According to ML-DFT (r2SCAN), a neutral V_Ta center in Ta₂PtC₂ [I4/mmm, No. 139] (Ta-rich) has a formation enthalpy of 4.3 eV.
According to ML-r2SCAN+rVV10, (MgO)₀.₄₄₂(SnO₂)₀.₃₆₈(ZrO₂)₀.₁₃₇(Al₂O₃)₀.₀₅₃ glass (remark: a learned potential made the glass) has a Young's modulus of elasticity of 134 GPa.